Wherever a method is named below, the value is a machine-learned estimate of what it would give, not a calculation or measurement. Some random noise has been added.

The predicted work of separation (relaxed separated slabs minus the joined interface, per unit area, with the impurity on its preferred side) for the K (110)/MoC (10-11) interface with 10.8 atoms of magnesium per square nanometre (remark: not checked against measurements), using estimated r²SCAN, is 0.5 J m-2.
Note that the estimated r2SCAN+rVV10 impurity-modified work of separation for a layer of Nb (110) on a substrate of Si-terminated La<sub>2</sub>SiO<sub>5</sub> (010) with chlorine at an areal density of 3.2 nm^-2 sandwiched between them (remark: this method failed a lab check: a work of adhesion's change between two substrates) is 0.4 J m-2.
For RuAl (110)/β-gallia-type Al<sub>2</sub>O<sub>3</sub> (100) with 3.1e14 aluminum atoms per square centimetre between film and substrate (remark: this method failed a lab check: a work of adhesion's change between two substrates), the work of separation (relaxed, with the impurity staying on whichever surface gives the lower energy) at the estimated r2SCAN+rVV10 level of theory is 0.9 J m-2.
Density functional theory with estimated r²SCAN puts the segregation energy per dopant atom for Pt<sub>3</sub>Ga on Si (100) with aluminum on the Si sublattice at the interface (remark: an idealized interface) at -2.32 eV.
